Surrogate-model predictions

orthorhombic TaNi₃(001) with a tetragonal NbRu(101) overlayer; estimated r2SCAN+rVV10; work per unit area to separate the interface into two free surfaces 4.67 J/m²
tetragonal CoSn₂(100) with a hexagonal Ho(10-11) overlayer; estimated r2SCAN+rVV10; work per unit area to separate the interface into two free surfaces 2.81 J/m²
cubic Pt(100) with a cubic Ti₃AlC(100) overlayer; estimated r2SCAN+rVV10; work per unit area to separate the interface into two free surfaces 5.41 J/m²
P-6m2 NbN(10-10) on Pm-3m YPd3(111); estimated r2SCAN+rVV10; work per unit area to separate the interface into two free surfaces 2.33 J/m²